Estimated by a model fitted to DFT

cubic HfPdSn(110) on orthorhombic MoO3(100) by ML-predicted r2SCAN+rVV10 => work of separation 2.01 J/m²
hexagonal Cr2AlC(10-10) on tetragonal PbTiO3(210) by ML-predicted r2SCAN+rVV10 (remark: this method failed a lab check: work of separation) => work of separation 1.53 J/m²
rhombohedral GeSb2Te4(0001) on orthorhombic Y3TaO7(110) by ML-predicted r2SCAN+rVV10 => work of separation 0.37 J/m²
NiSi(011)–Ru(0001) interface by ML-predicted r2SCAN+rVV10 (remark: this method has passed no lab check, and failed one on pairs that react) => work of separation 4.37 J/m²
cubic MgAg(110) on cubic ZrN(100) by ML-predicted r2SCAN+rVV10 => work of separation 1.56 J/m²
hexagonal Li3As(0001) on cubic AlP(111)B by ML-predicted r2SCAN+rVV10 => work of separation 0.64 J/m²
hexagonal TiB2(0001) on hexagonal CaAgP(10-10) by ML-predicted r2SCAN+rVV10 (remark: this method failed a lab check: work of separation) => work of separation 3.56 J/m²
hexagonal YSi2(10-11) on orthorhombic BaCu2Se2(100) by ML-predicted r2SCAN+rVV10 (remark: this method failed a lab check: work of separation) => work of separation 1.79 J/m²
trigonal GeO2(10-11) on tetragonal Ca4Bi2O(001) by ML-predicted r2SCAN+rVV10 => work of separation 1.6 J/m²
P63/mmc V2AlC(10-10) on P63/mmc Ru(10-10) by ML-predicted r2SCAN+rVV10 => work of separation 3.45 J/m²
cubic BeS(110) on cubic Li2S(110) by ML-predicted r2SCAN+rVV10 => work of separation 0.35 J/m²
P63mc MoN(10-10) on Fm-3m YP(100) by ML-predicted r2SCAN+rVV10 => work of separation 1.63 J/m²
cubic Ge(100) on orthorhombic Pb2OClF(010) by ML-predicted r2SCAN+rVV10 => work of separation 0.69 J/m²
tetragonal NbIr(100) on orthorhombic TiSi(110) by ML-predicted r2SCAN+rVV10 => work of separation 4.54 J/m²
P6/mmm ZrB2(10-11) on Pm-3m LuPd(100) by ML-predicted r2SCAN+rVV10 => work of separation 2.97 J/m²
orthorhombic Sb2S3(100) on rhombohedral Ba3V2O8(01-12) by ML-predicted r2SCAN+rVV10 => work of separation 0.46 J/m²
P4/mmm TiAl(101) on Pm-3m NbO(100) by ML-predicted r2SCAN+rVV10 => work of separation 3.6 J/m²
cubic Pt(111) on orthorhombic YScO3(110) by ML-predicted r2SCAN+rVV10 (remark: this method failed a lab check: work of separation) => work of separation 1.47 J/m²
rhombohedral NiBr2(0001) on trigonal AlPO4(0001) by ML-predicted r2SCAN+rVV10 => work of separation 0.25 J/m²
cubic SnTe(111) on orthorhombic YCuS2(001) by ML-predicted r2SCAN+rVV10 => work of separation 0.38 J/m²
cubic NdCd(110) on orthorhombic GdGaO3(001) by ML-predicted r2SCAN+rVV10 (remark: this method failed a lab check: work of separation) => work of separation 2.03 J/m²
hexagonal CdSe(11-20) on rhombohedral RbNdO2(10-14) by ML-predicted r2SCAN+rVV10 => work of separation 0.67 J/m²
orthorhombic V3B4(110) on cubic YSb(100) by ML-predicted r2SCAN+rVV10 => work of separation 2.27 J/m²
hexagonal Cr2AlC(0001) on tetragonal NbPd3(112) by ML-predicted r2SCAN+rVV10 => work of separation 5.04 J/m²
P63/mmc Cd(10-10) on P-1 CaGe2O5(10-1) by ML-predicted r2SCAN+rVV10 (remark: this method failed a lab check: work of separation) => work of separation 0.94 J/m²
graphite-type C(0001)–Ca(111) interface by ML-predicted r2SCAN+rVV10 (remark: this method failed its lab check) => work of separation 0.73 J/m²
orthorhombic Cu3Sn(100) on rhombohedral B13C2(0001) by ML-predicted r2SCAN+rVV10 => work of separation 2.88 J/m²
P42/mnm SnO2(101) on Fdd2 PdF4(110) by ML-predicted r2SCAN+rVV10 => work of separation 1.1 J/m²
P63/mmc Ti3Al(0001) on Fm-3m K2O(111) by ML-predicted r2SCAN+rVV10 (remark: this method failed a lab check: work of separation) => work of separation 0.61 J/m²
tetragonal K2MgH4(001) on cubic Ge(100) by ML-predicted r2SCAN+rVV10 => work of separation 1 J/m²
R-3m Bi3Se4(0001) on Pm-3m TiRu(111) by ML-predicted r2SCAN+rVV10 => work of separation 2.45 J/m²
cubic NbN(100) on rhombohedral RbDyS2(11-20) by ML-predicted r2SCAN+rVV10 (remark: this method failed a lab check: work of separation) => work of separation 0.99 J/m²